Surrogate-model predictions

Crystal; Method; Remark; Result
Hf₂Si(001) on Rh(100); ML-estimated r2SCAN+rVV10; -; interface separation energy 5.58 J m-2
interface between Sr(001) and Pd-terminated delafossite-type PdCoO₂(0001); ML-estimated r2SCAN+rVV10; this method has passed no lab check, and failed one on pairs that react; work of interfacial separation per unit area 2.71 J m-2
interface between V(110) and litharge-type SnO(001); ML-estimated r2SCAN+rVV10; this method failed a lab check: a work of adhesion's change between two substrates; work of interfacial separation per unit area 1.56 J m-2
Cmcm Zr3AlN(001) on P6/mmm BaAg5(0001); ML-estimated r2SCAN+rVV10; -; interface separation energy 2.24 J m-2
C2/m CuAl(10-1) on Pnma SrCaSi(001); ML-estimated r2SCAN+rVV10; this method failed a lab check: work of separation; interface separation energy 1.85 J m-2
interface between Ag(001) and aluminium diboride-type YB₂(101̄1); ML-estimated r2SCAN+rVV10; this method has passed no lab check, and failed one on pairs that react; work of interfacial separation per unit area 2.03 J m-2
YCo₅(101̄0) on Ni(100); ML-estimated r2SCAN+rVV10; -; interface separation energy 3.79 J m-2
Nb₃Te(111) on LaVO₄(001); ML-estimated r2SCAN+rVV10; this method failed a lab check: work of separation; interface separation energy 1.91 J m-2
PbBrF(001) on ZnTe(110); ML-estimated r2SCAN+rVV10; -; interface separation energy 0.25 J m-2
interface between Re(0001) and γ-LiAlO2-type LiAlO₂(100); ML-estimated r2SCAN+rVV10; this method failed a lab check: a work of adhesion's change between two substrates; work of interfacial separation per unit area 0.68 J m-2
PtSi(011) on AuSn₄(001); ML-estimated r2SCAN+rVV10; -; interface separation energy 1.77 J m-2
Imma Zn2SnO4(100) [spinel (110)] on Fm-3m SrO(100); ML-estimated r2SCAN+rVV10; -; interface separation energy 1.37 J m-2
LaZn₅(0001) on SrF₂(111); ML-estimated r2SCAN+rVV10; this method failed a lab check: work of separation; interface separation energy 0.54 J m-2
I-4 Ni3P(110) on P63/mmc C(0001); ML-estimated r2SCAN+rVV10; -; interface separation energy 0.4 J m-2
Cm ScAl3N4(010) [wurtzite (11-20)] on P63/mmc MoSe2(0001); ML-estimated r2SCAN+rVV10; -; interface separation energy 0.43 J m-2
CsCl(110) on InGaP₂(112) [zincblende (110)]; ML-estimated r2SCAN+rVV10; -; interface separation energy 0.39 J m-2